The numbers that follow are not calculations or measurements: all are machine-learned estimates of what the specified method would give. Some random noise has been added.

For O at an interstitial site at the Si (111) face beneath a layer of Li (remark: an idealized interface), estimated r²SCAN gives the segregation energy per dopant atom as about -2.5 eV.
Using estimated HSE06, we find that the E_bind (positive = bound) for neutral pair from neutral constituents for a vacancy of Zn next to Bi on Te's site in ZnTe (F-43m) is 0.79 eV.
Within estimated r²SCAN, the energy of segregation (dopant at the optimal interface site minus dopant in the semiconductor) for Ni at an interstitial site at the interface that SiGe (110) forms with Li (remark: an idealized interface) comes to about -0.6 eV.
The binding energy (positive if they attract) (between neutral defects) obtained with estimated HSE06 for a nearest-neighbor As_O–Moᵢ pair in zircon-type hafnium orthosilicate is 5.4 eV.
Modelling an extra N atom between lattice sites at the Ni$_3$Ge/Si (110) interface (remark: an idealized interface) with estimated r²SCAN, one finds that the segregation energy (negative when the best interface site is more stable than a site inside the semiconductor) is -1.6 eV.
Estimated neutral complex binding energy for Cu occupying one Te site immediately neighbouring Si occupying one Mo site in 1L-MoTe$_2$ (estimated HSE06): about 1.4 eV.
The predicted energy of segregation (dopant at the optimal interface site minus dopant in the semiconductor) for one C atom in place of a host Si atom at an interface site in the Gd (hcp)/SiGe (110) stack (remark: an idealized interface), using estimated r²SCAN, is -0.5 eV.
